## MgZnO2 (space group R-3m), Co on Mg's site
ML-DFT-HSE06 results
remark: further charges may be stable
charge-state transition level (0/+) under the CBM: 3.00 eV

## tetragonal manganese gallium selenide (MnGa2Se4) (space group I-4, No. 82), Se antisite on the Mn site (Se_Mn)
ML-r²SCAN with HSE06 band edges results
remark: further charges may be stable
charge-state transition level (0/+) under the CBM: 2.06 eV

## orthorhombic ordered ZnTe0.75S0.25 (space group Pmn21, No. 31), substitutional P impurity at the S site (P_S)
ML-r²SCAN+rVV10 with HSE06 band edges results
remark: further charges may be stable
charge-state transition level (0/+) under the CBM: 2.35 eV

## tetragonal barium telluride (BaTe2) (space group I4/mcm, No. 140), substitutional I impurity at the Te site (I_Te)
ML-r²SCAN+rVV10 with HSE06 band edges results
remark: further charges may be stable
charge-state transition level (0/+) under the CBM: 0.94 eV

## tetragonal Ag1 Cd1 Cu1 Se4 Sn1 (space group I-4, No. 82), substitutional F impurity at the Se site (F_Se)
ML-DFT-HSE06 results
remark: further charges may be stable
charge-state transition level (0/+) under the CBM: 0.00 eV

## cubic ordered Mg0.25Cd0.75S (space group P-43m, No. 215), substitutional In impurity at the Cd site (In_Cd)
ML-DFT-HSE06 results
remark: further charges may be stable
charge-state transition level (0/+) under the CBM: 0.03 eV

## YTaO4 (space group P2/c), W on Ta's site
ML-r²SCAN with HSE06 band edges results
remark: further charges may be stable
charge-state transition level (0/+) under the CBM: 1.95 eV

## orthorhombic barium strontium oxide (Ba2SrO3) (space group Immm, No. 71), substitutional La impurity at the Sr site (La_Sr)
ML-DD-RSH-CAM results
remark: further charges may be stable
charge-state transition level (0/+) under the CBM: 0.28 eV

## Fe3BiPAuO10 (space group P2), Cl on O's site
ML-DFT-HSE06 results
remark: further charges may be stable
charge-state transition level (0/+) under the CBM: 0.72 eV

## triclinic As2 S3 (space group P-1, No. 2), substitutional O impurity at the S site (O_S)
ML-DD-RSH-CAM results
remark: further charges may be stable
charge-state transition level (0/+) under the CBM: 2.77 eV

## tetragonal Ba2 O1 Te1 (space group P4/nmm, No. 129), substitutional Br impurity at the Te site (Br_Te)
ML-r²SCAN+rVV10 with HSE06 band edges results
remark: further charges may be stable
charge-state transition level (0/+) under the CBM: 0.04 eV

## rhombohedral Cd1 In1 Sb1 Te1 (space group R3m, No. 160), substitutional Mn impurity at the Cd site (Mn_Cd)
ML-r²SCAN+rVV10 with HSE06 band edges results
remark: further charges may be stable
charge-state transition level (0/+) under the CBM: 0.95 eV

## In7Fe8GeN14O2 (space group C2), interstitial N
ML-DFT-HSE06 results
remark: further charges may be stable
charge-state transition level (0/+) under the CBM: 0.44 eV

## Cu2O (space group Pn-3m), V on O's site
ML-DD-RSH-CAM results
remark: further charges may be stable
charge-state transition level (0/+) under the CBM: 1.49 eV

## BP (space group F-43m), S on P's site
ML-r²SCAN with HSE06 band edges results
remark: further charges may be stable
charge-state transition level (0/+) under the CBM: 0.07 eV

## monoclinic Al2 Ge2 O7 (space group P21/c, No. 14), substitutional Br impurity at the O site (Br_O)
ML-r²SCAN with HSE06 band edges results
remark: further charges may be stable
charge-state transition level (0/+) under the CBM: 1.32 eV